Surrogate-model predictions

Crystal & System & Theory & Migration barrier [eV] \\
\hline
4H-carborundum & chlorine–vacancy pair moving on the carbon sublattice, neutral & ML-estimated r2SCAN & 3.47 \\